Please note that all values here are machine-learned estimates of the indicated method's results, not actual calculations or measurements. Some random noise has been added.

Question: For the Ca(001)/Ga2O3(100) (β-gallia structure) stack with H at a coverage of 0.83 ML between the layers (remark: not checked against measurements), what is the work of adhesion (energy per area to part the interface into relaxed surfaces, leaving the impurity where the energy is lower) in ML-estimated r2SCAN? Answer: 1.4 J/m2.
If ML-estimated r2SCAN+rVV10 is used for Cd(0001) on BaWO4(001) (scheelite structure) with F at a coverage of 1.13 ML between them (remark: this method failed a lab check: a work of adhesion's change between two substrates), the resulting relaxed separation energy per unit area is 0.53 J/m².
Here the work of adhesion (energy per area to part the interface into relaxed surfaces, leaving the impurity where the energy is lower) for a film of Bi(0001) on NiSi(011) (MnP structure) with an amount of S equivalent to 0.86 ML at the interface (remark: this method has passed no lab check, and failed one on pairs that react) is given by ML-estimated r2SCAN+rVV10 as 0.72 J/m².
The interfacial work of separation for a layer of Sn(100) on a substrate of Mo-ended cubic perovskite-type SrMoO3(001) with 8.5 N atoms per square nanometre sandwiched between them (remark: not checked against measurements), according to ML-estimated r2SCAN, is 0.3 J/m2.
Question: For an overlayer of Zr(0001) on bixbyite-type Sc2O3(110) with 1.2e15 atoms/cm² of Ti at the buried interface (remark: this method failed a lab check: a work of adhesion's change between two substrates), what is the relaxed separation energy per unit area in ML-estimated r2SCAN+rVV10? Answer: 2.7 J/m².
The table lists the ML-estimated r2SCAN+rVV10 relaxed work of separation (impurity left on the energetically preferred surface) for a film of Sc(0001) on sinoite-type Si2N2O(110) with H at an areal density of 13.9 nm^-2 at the interface (remark: this method failed its lab check) as 2.2 J/m2.
The ML-estimated r2SCAN prediction for the relaxed interfacial work of separation of the Ru(0001)/B-ended ZrB2(0001) (aluminium diboride structure) interface after the addition of a sheet density of 6.4e14 P atoms per cm² (remark: not checked against measurements) is 1.9 J/m2.
Q: What is the ML-estimated r2SCAN relaxed adhesion energy (work per area to split the interface, minimized over which surface keeps the impurity) for the Pd(001)-on-Pd-ended PdCoO2(0001) (delafossite structure) interface carrying Cl at 10.9 atoms per nm² (remark: not checked against measurements)? A: 1.3 J/m2.
Going by ML-estimated r2SCAN+rVV10, the relaxed work of separation (cost per unit area of detaching the film, with the impurity on the more favourable face) for Mo(110) on rock salt-type TiN(110) with F at a dose of 3.3e14 cm^-2 between them (remark: this method has passed no lab check, and failed one on pairs that react) should be about 1.7 J/m2.
Using ML-estimated r2SCAN, we find that the interfacial work of separation (both surfaces relaxed, impurity retained by the one that binds it more strongly) for Sr(111) on TaN-ended Ta2N(-12-11) (ε-Fe2N structure) with 2.9 S atoms per square nanometre where the two meet (remark: not checked against measurements) is 1.4 J/m².
ML-estimated r2SCAN+rVV10 predicts the relaxed film-substrate work of separation for Mo(110) deposited over a sheet density of 8.5e14 H atoms per cm² on Ga2O3(100) (β-gallia structure) (remark: this method failed a lab check: a work of adhesion's change between two substrates) to be 0.38 J/m².
For an interface holding O at an areal density of 9.4 nm^-2 between Au(111) and rock salt-type NbN(001) (remark: this method has passed no lab check, and failed one on pairs that react), the relaxed separation work (lower of the values for leaving the impurity on the film or on the substrate) expected from ML-estimated r2SCAN+rVV10 is 0.7 J/m2.
We consider Sb(0001) bonded to bixbyite-type Sc2O3(110) with a sheet density of 7.3e14 H atoms per cm² in between (remark: not checked against measurements), for which the ML-estimated r2SCAN interfacial work of separation is 0.2 J/m2.
This section concerns NiSi2(110) (fluorite structure) coated with Ga(010), with a sheet density of 4.9e14 Cl atoms per cm² at the boundary (remark: this method has passed no lab check, and failed one on pairs that react), whose work of separation in ML-estimated r2SCAN+rVV10 is 0.8 J/m2.
The ML-estimated r2SCAN number for the interfacial work of separation of the In(101)/TiSi-ended Mn5Si3-type Ti5Si3(0001) junction incorporating 9.1 atoms/nm² of F (remark: not checked against measurements) is about 0.6 J/m2.
For a system consisting of PtSi(011) (MnP structure) covered first with 0.19 ML of O and then with TiN(001) (remark: this method has passed no lab check, and failed one on pairs that react), the ML-estimated r2SCAN+rVV10 interfacial work of separation is about 1.8 J/m².
ML-estimated r2SCAN+rVV10 puts the interfacial work of separation for the Ga(010)/MgF2(100) (rutile structure) junction incorporating a sheet density of 7.1e14 Mg atoms per cm² (remark: this method failed a lab check: a work of adhesion's change between two substrates) at 0.7 J/m².
